Task: estimate the ML-r²SCAN result for α-uranium tetrafluoride oxide.
Answer: spacing of the two lowest CBs 0.0 eV

Q: What does ML-r²SCAN give for AuZnF5 (space group P-1)?
A: The spacing of the two lowest CBs is 1.4 eV.

Q: What does ML-r2SCAN+rVV10 give for C18H18N4NiO6 (space group P-1)?
A: The spacing of the two lowest CBs is 0.3 eV.

Q: What does ML-r²SCAN give for B₂Hf₃O₁₁Pd (space group P3̄m1)?
A: The spacing of the two lowest CBs is 0.0 eV.

Task: estimate the ML-r2SCAN+rVV10 result for RbLiY2S4 (space group Cmcm).
Answer: spacing of the two lowest CBs 0.1 eV

Task: estimate the ML-r2SCAN+rVV10 result for Sc2Al4Sn3S13 (space group Cmcm).
Answer: spacing of the two lowest CBs 0.0 eV

Q: What does ML-r²SCAN give for LiCe2Y7W2N14 (space group P1)?
A: The spacing of the two lowest CBs is 0.1 eV.

Q: What does ML-r²SCAN give for K6Sn2Te3H6S5 (space group Pm)?
A: The spacing of the two lowest CBs is 0.5 eV.

Q: What does ML-r2SCAN+rVV10 give for KPrTe₄ (space group P4/nbm)?
A: The spacing of the two lowest CBs is 0.2 eV.

Q: What does ML-r2SCAN+rVV10 give for Br₄PoRb₂ (space group I4/mmm)?
A: The spacing of the two lowest CBs is 0.8 eV.

Task: estimate the ML-r²SCAN result for Br₂F₄K₂Se (space group I4/mmm).
Answer: spacing of the two lowest CBs 0.8 eV

Q: What does ML-r2SCAN+rVV10 give for Al₁₄CaH₁₂N₂O₆ (space group C2/c)?
A: The spacing of the two lowest CBs is 0.1 eV.

Task: estimate the ML-r2SCAN+rVV10 result for Po₂RbTi (space group C2/c).
Answer: spacing of the two lowest CBs 0.1 eV

Q: What does ML-r²SCAN give for AlGaK₂O₇Te₂ (space group P3̄m1)?
A: The spacing of the two lowest CBs is 0.7 eV.

Task: estimate the ML-r2SCAN+rVV10 result for Ba₄Sb₂Se₁₁Si (space group Cmc2₁).
Answer: spacing of the two lowest CBs 0.1 eV

Q: What does ML-r2SCAN+rVV10 give for C16H16BaO10S (space group C2)?
A: The spacing of the two lowest CBs is 0.1 eV.